Estimates for ideal, clean interfaces

estimated r2SCAN+rVV10 run on Cr2AlC(0001) grown on Ba3V2O8(0001) (remark: this method failed a lab check: work of separation) finished: W_sep = 0.53 J/m^2
estimated r2SCAN+rVV10 run on Ti2AlN(0001) grown on ZnGa2S4(100) (remark: this method failed a lab check: work of separation) finished: W_sep = 2.68 J/m^2
estimated r2SCAN+rVV10 run on V(110) grown on PbSe(110) (remark: this method failed a lab check: work of separation) finished: W_sep = 2.4 J/m^2
estimated r2SCAN+rVV10 run on R-3 La4Ti3O12(01-12) on P-31m BaSb2O6(11-20) finished: W_sep = 1.33 J/m^2
estimated r2SCAN+rVV10 run on Pa(101) grown on Ti6Ge5(110) finished: W_sep = 3.49 J/m^2
estimated r2SCAN+rVV10 run on Li(100) grown on Au(110) finished: W_sep = 2.94 J/m^2
estimated r2SCAN+rVV10 run on Pm-3m Sr3SnO(100) on Fm-3m RbCl(100) (remark: this method failed a lab check: work of separation) finished: W_sep = 0.33 J/m^2
estimated r2SCAN+rVV10 run on NbIr3(100) grown on TiSi2(001) (Cmcm) finished: W_sep = 4.99 J/m^2
estimated r2SCAN+rVV10 run on Pbcn W2C(010) on P-1 Ca2V2O7(100) (remark: this method failed a lab check: work of separation) finished: W_sep = 2.91 J/m^2
estimated r2SCAN+rVV10 run on ScPd3(110) grown on Sn(100) finished: W_sep = 2.76 J/m^2
estimated r2SCAN+rVV10 run on V2AlC(10-10) grown on Ag2F(01-11) finished: W_sep = 2.01 J/m^2
estimated r2SCAN+rVV10 run on Rb2TeCl6(100) grown on NiSi3P4(100) finished: W_sep = 0.35 J/m^2
estimated r2SCAN+rVV10 run on HoRh(111) grown on Ni(111) finished: W_sep = 3.45 J/m^2
estimated r2SCAN+rVV10 run on hexagonal ZnS(0001)B grown on NaLuS2(0001) finished: W_sep = 0.36 J/m^2
estimated r2SCAN+rVV10 run on SiC(110) (F-43m) grown on Ca2AsI(0001) finished: W_sep = 0.38 J/m^2
estimated r2SCAN+rVV10 run on MoB(112)/Pb(001) interface (remark: this method has passed no lab check, and failed one on pairs that react) finished: W_sep = 1.71 J/m^2